Properties predicted by machine learning (not calculations)

Calculations on the (100) surface of Pr2BiO2 (space group I4/mmm) with ML-r2SCAN yield a workfunction of 3.19 eV.
Calculations on BaZrBi2SO8 (space group C2/c) with ML-r2SCAN yield an effective mass of electrons of 0.84 m_0.